Predictions of a model fitted to DFT:

hydrogen (H) (Fd-3m), substitutional Zn dopant | ML-HSE (remark: further charges may be stable) | transition level ε(+1/0) measured from the VBM: 2.4 eV
Pd8Cu2In (C2/m), In and Cu on each other's sites, charge: 0 | ML-r²SCAN | antisite pair formation energy (nearby sites): 0.2 eV
TiSn6Ga2(1 0 3) surface (P4/mmm) | ML-RPBE | RPBE-calculated hydrogen adsorption energy ΔE_H*: 0.2 eV
AuGaGe (Pnma) | ML-r²SCAN | formation energy from the elements: 0.0 eV per atom
a-HfO2 with a Tl overlayer, with 4.5 O/nm² at the interface | ML-r²SCAN (remark: a learned potential made the glass) | rigid work of separation: 2.3 J/m²
Co2Ga (Cmcm) | ML-r²SCAN | average linear thermal expansion coefficient at 300 K: 13 ppm/°C
CsRbPbBr4(1 0 7) surface (I4mm), from the bulk band edges | ML-HSE | IP: 5.5 eV
IrBa on amorphous Al2O3 | ML-r²SCAN (remark: a learned potential made the glass; this method failed a lab check) | effective work function (EWF): 3.3 eV
Ni4GaSi7 (P-43m) | ML-r²SCAN | G-modulus: 70 GPa
LaAgZrS4 (Imma) | ML-r²SCAN | bulk modulus B: 65 GPa
amorphous SiO2/HfO2 interface modified by an oxide layer of 50 at.% Al and 50 at.% Li on a cation basis | ML-r²SCAN (remark: a learned potential made the glass; this method failed a lab check; the HfO2 is largely crystalline) | shift in threshold voltage: -0.51 V
MoAl5 on GaN(000-1) | ML-r²SCAN | interfacial energy γ: -0.7 J/m²